{"formula": "Fm-3m PtSn2(111) on C2/m In2Si2O7(010)", "xc": "ML-r2SCAN+rVV10 with HSE06 band edges", "remark": "this method failed a lab check", "electron barrier [eV]": 1.4}
{"formula": "Zr8O3N2", "sg": "R-3c", "case": "(01-18) surface", "xc": "ML-DFT (r2SCAN)", "surface energy [J/m2]": 1.9}